We used a machine-learned model to estimate what the named method would give for every value below; these are not calculations or measurements. Some random noise has been added.

When anatase TiO2 containing Si at a site normally held by Ti and one Bi atom in place of a host Ti atom as nearest neighbours (remark: all defects neutral) is treated with estimated HSE06, the defect-defect binding energy is 0.7 eV.
For the nearest-neighbour configuration of vanadium at a site normally held by Ti and a single S atom replacing O in anatase TiO2, estimated HSE06 gives the defect-pair binding energy (all species neutral, positive for attraction) as about 0.1 eV.
Note that the estimated HSE06 neutral-state binding energy for a pair of adjacent defects in WS2 (P63/mmc) comprising a single Fe interstitial and the Mo_i defect is 1.2 eV.
Modelling W occupying one Ti site with an extra Sc atom between lattice sites as its nearest neighbour in SrTiO3 (I4/mcm) with estimated HSE06, one finds that the pairing energy (isolated neutral defects minus neutral pair, positive if bound) is about 1.78 eV.
Checked the estimated HSE06 pair binding energy (energy of the isolated neutral defects minus that of the neutral pair) for the 1NN complex of Te occupying one P site with W at an interstitial site in GaP and got about -0.02 eV.
The estimated HSE06 result for the defect-defect binding energy of one Nb atom in place of a host Ge atom paired with B at an interstitial site at nearest-neighbour distance in GeO2 (P3121) (remark: all defects neutral) is 0.5 eV.
We consider Li occupying one Ga site and Sb at a site normally held by P in adjacent positions in the zinc-blende GaP lattice, for which the estimated HSE06 pairing energy (isolated neutral defects minus neutral pair, positive if bound) is 0.25 eV.
Within the estimated HSE06 approximation, the pair binding energy (neutral charge states, negative if unbound) for an added W atom on top of the layer adjacent to Hf occupying one Te site in monolayer MoTe2 takes the value 1.6 eV.
Note on an extra Mo atom between lattice sites immediately neighbouring the Ta interstitial in GaP (F-43m): pair binding energy (neutral charge states, negative if unbound) with estimated HSE06 is 1.4 eV.
At the estimated HSE06 level, the binding energy (neutral pair relative to its separate neutral parts, positive if bound) for P substituting for S and a single C interstitial on neighbouring sites in bulk 2H-MoS2 is about 0.8 eV.
The entry for HfSiO4 with an interstitial Co atom sitting right next to one Hf atom in an interstitial position records the estimated HSE06 binding energy (drop in energy from two distant neutral defects to one neutral pair) as about 1.39 eV.
Entry for a single C interstitial adjacent to an extra Zn atom between lattice sites in La2O3 (remark: all defects neutral): estimated HSE06 pairwise binding energy = about 4.45 eV.
The complex binding energy (sum of the two neutral formation energies minus that of the neutral pair) obtained with estimated HSE06 for the Cl interstitial and F at an interstitial site in adjacent positions in the zinc-blende GaP lattice is 1.28 eV.
The estimated HSE06 result for the neutral-pair binding energy of interstitial Nb directly beside a single H interstitial in zinc-blende ZnS is 2.5 eV.
Turning to the nearest-neighbour configuration of Sr occupying one Mg site and a single Au atom replacing Mg in rock-salt MgO, the estimated HSE06 association energy (energy released on pairing, with all species neutral) amounts to about 1.19 eV.
